Estimated by a model fitted to DFT

| Crystal | Space group | Case | Method | Result |
|---|---|---|---|---|
| 4H-silicon carbide | P6₃mc | F_Si–As_Si center | ML-estimated HSE06 hybrid DFT | Eb for (As_Si-F_Si)³⁺ formed from As_Si⁺ + F_Si²⁺ (> 0 is attractive) -0.45 eV |
| monoclinic HfO2 | P21/c | Mn on Hf's site next to interstitial O | ML-predicted HSE06 hybrid DFT | Eb for (Mn_Hf-Oᵢ)⁴⁻ formed from Mn_Hf²⁻ + Oᵢ²⁻ (> 0 is attractive) -0.55 eV |
| diamond cubic silicon | Fd3̄m | Coᵢ–Ag_Si center | estimated HSE06 hybrid DFT | Eb for (Ag_Si-Coᵢ)⁻ formed from Ag_Si⁻ + Coᵢ⁰ (> 0 is attractive) 1.39 eV |
| wurtzite gallium nitride | - | Va_Ga–Li_Ga center | estimated HSE06 hybrid DFT | Eb for (Li_Ga-Va_Ga)⁴⁻ formed from Li_Ga²⁻ + Va_Ga²⁻ (> 0 is attractive) -1.28 eV |